Estimates for ideal, clean interfaces

Task: estimate the estimated r2SCAN+rVV10 result for Pm-3m Na3OCl(100) on F-43m ZrCoBi(100).
Answer: work per unit area to separate the interface into two free surfaces 1.5 J/m^2

Q: What does estimated r2SCAN+rVV10 give for hexagonal ScB$_2$ (10-11)/zircon-type GdVO$_4$ (110) (remark: this method failed a lab check: work of separation)?
A: The work per unit area to separate the interface into two free surfaces is 1.7 J/m^2.

Q: What does estimated r2SCAN+rVV10 give for CsCl-type NdCd (110)/Th3P4-type Th$_3$Sb$_4$ (110) (remark: this method failed a lab check: work of separation)?
A: The work per unit area to separate the interface into two free surfaces is 1.6 J/m^2.

Q: What does estimated r2SCAN+rVV10 give for orthorhombic Ir$_3$Si$_4$ (100)/face-centered cubic Ag (100)?
A: The work per unit area to separate the interface into two free surfaces is 2.3 J/m^2.

Task: estimate the estimated r2SCAN+rVV10 result for hexagonal SrPd$_5$ (0001)/hexagonal CuS (0001).
Answer: work per unit area to separate the interface into two free surfaces 2 J/m^2

Q: What does estimated r2SCAN+rVV10 give for P-3m1 Ta2C(01-11) on F-43m AlP(110) (remark: this method failed a lab check: work of separation)?
A: The work per unit area to separate the interface into two free surfaces is 2.2 J/m^2.

Task: estimate the estimated r2SCAN+rVV10 result for AgMg (110) on Ru-terminated caesium chloride-type RuSi (111) (remark: this method has passed no lab check, and failed one on pairs that react).
Answer: reversible work per unit area to separate the interface into two free surfaces 2.7 J/m^2

Task: estimate the estimated r2SCAN+rVV10 result for P63/m Nb3S4(10-10) on Fm-3m BaF2(110) (remark: this method failed a lab check: work of separation).
Answer: work per unit area to separate the interface into two free surfaces 0.9 J/m^2

Q: What does estimated r2SCAN+rVV10 give for Bi (0001) on α-MoB-type WB (112) (remark: this method has passed no lab check, and failed one on pairs that react)?
A: The reversible work per unit area to separate the interface into two free surfaces is 1 J/m^2.

Task: estimate the estimated r2SCAN+rVV10 result for fcc Co (110)/rhombohedral RbHoSe$_2$ (10-14) (remark: this method failed a lab check: work of separation).
Answer: work per unit area to separate the interface into two free surfaces 1.4 J/m^2

Q: What does estimated r2SCAN+rVV10 give for rhombohedral MgPSe$_3$ (0001)/tetragonal Ca$_4$As$_2$O (001)?
A: The work per unit area to separate the interface into two free surfaces is 0.4 J/m^2.

Task: estimate the estimated r2SCAN+rVV10 result for Pmmn CuTe(001) on Pm-3m Ti3AlN(110).
Answer: work per unit area to separate the interface into two free surfaces 2.3 J/m^2

Task: estimate the estimated r2SCAN+rVV10 result for Im-3m Na(111) on P-6m2 NbN(10-11).
Answer: work per unit area to separate the interface into two free surfaces 1.2 J/m^2

Q: What does estimated r2SCAN+rVV10 give for Fm-3m Co2FeAl(100) on Pnma ThS2(100) (remark: this method failed a lab check: work of separation)?
A: The work per unit area to separate the interface into two free surfaces is 2.5 J/m^2.

Task: estimate the estimated r2SCAN+rVV10 result for hexagonal Hf (0001)/hexagonal FeSn (0001).
Answer: work per unit area to separate the interface into two free surfaces 4.1 J/m^2

Q: What does estimated r2SCAN+rVV10 give for cubic YSe (100)/tetragonal AlInP$_2$ (001) [zincblende (100)] (remark: this method failed a lab check: work of separation)?
A: The work per unit area to separate the interface into two free surfaces is 1.1 J/m^2.

Task: estimate the estimated r2SCAN+rVV10 result for tetragonal Ta$_5$Ge$_3$ (110)/tetragonal KAgO (110) (remark: this method failed a lab check: work of separation).
Answer: work per unit area to separate the interface into two free surfaces 2.6 J/m^2

Q: What does estimated r2SCAN+rVV10 give for tetragonal Mo$_3$B$_2$ (100)/α-Li$_3$N (10-10) (remark: this method failed a lab check: work of separation)?
A: The work per unit area to separate the interface into two free surfaces is 2.8 J/m^2.

Task: estimate the estimated r2SCAN+rVV10 result for Pm-3m AuZn(111) on I41/a CaWO4(001) (remark: this method failed a lab check: work of separation).
Answer: work per unit area to separate the interface into two free surfaces 0.7 J/m^2

Task: estimate the estimated r2SCAN+rVV10 result for Fd-3m HfMo2(110) on P6/mmm LaGa2(0001).
Answer: work per unit area to separate the interface into two free surfaces 3.8 J/m^2

Q: What does estimated r2SCAN+rVV10 give for hexagonal WB$_2$ (0001)/Td-WTe$_2$ (001)?
A: The work per unit area to separate the interface into two free surfaces is 1.7 J/m^2.

Task: estimate the estimated r2SCAN+rVV10 result for tetragonal Pd$_4$Se (001)/cubic RuSi (100) (remark: this method failed a lab check: work of separation).
Answer: work per unit area to separate the interface into two free surfaces 3.6 J/m^2

Q: What does estimated r2SCAN+rVV10 give for cubic LaPd$_3$ (100)/tetragonal TiAl (110)?
A: The work per unit area to separate the interface into two free surfaces is 3.8 J/m^2.

Task: estimate the estimated r2SCAN+rVV10 result for cubic Mo$_3$Si (110)/cubic Ag$_3$PO$_4$ (110) (remark: this method failed a lab check: work of separation).
Answer: work per unit area to separate the interface into two free surfaces 3.1 J/m^2